1. LiScS2 (space group R-3m), neutral Va_S, S-rich: ML-r2SCAN meta-GGA formation energy 4.48 eV
2. Nb2WO8 (space group Cm), neutral Va_W, W-rich: ML-r2SCAN meta-GGA formation energy 13.38 eV
3. AcTaO4 (space group Cmc21), neutral Va_O, O-rich: ML-r2SCAN meta-GGA formation energy 6.56 eV
4. Be3Ca2As2Se2 (space group R-3m), neutral Va_Se, Se-rich: ML-r2SCAN+rVV10 formation energy 5.16 eV
5. Co3Cu2TeIrO10 (space group C2/c), neutral Va_Cu, Cu-rich: ML-r2SCAN meta-GGA formation energy 1.63 eV
6. LaPuCr2Ni4 (space group C2/m), neutral Va_Pu, Pu-rich: ML-r2SCAN meta-GGA formation energy 2.82 eV
7. LiRhGe4 (space group I4/mcm), neutral Rh vacancy, Rh-rich: ML-r2SCAN+rVV10 formation energy 3.17 eV
8. Sr5Ce2NbO11 (space group R-3), neutral Ce vacancy, Ce-rich: ML-r2SCAN meta-GGA formation energy 4.77 eV
9. Te2AlP2 (space group C2/m), neutral Va_Te, Te-rich: ML-r2SCAN meta-GGA formation energy 1.07 eV
10. Ga3CNb2 (space group P-3m1), neutral Nb vacancy, Nb-rich: ML-r2SCAN meta-GGA formation energy 2.42 eV
11. V2O5 (space group C2/m), neutral V vacancy, V-rich: ML-r2SCAN+rVV10 formation energy 11.51 eV
12. AsCaO3 (space group Pnma), neutral Va_O, O-rich: ML-r2SCAN meta-GGA formation energy 2.37 eV
13. Ca2Fe3S8 (space group P-1), neutral Va_Fe, Fe-rich: ML-r2SCAN+U formation energy 2.07 eV
14. ZrPdSi (space group Pmma), neutral Va_Zr, Zr-rich: ML-r2SCAN meta-GGA formation energy 3.93 eV
15. Zn6Cd3Ag5Sb3Ir3 (space group P1), neutral Va_Zn, Zn-rich: ML-r2SCAN meta-GGA formation energy 0.67 eV
16. BaCuOF (space group P4/nmm), neutral Va_Ba, Ba-rich: ML-r2SCAN meta-GGA formation energy 5.00 eV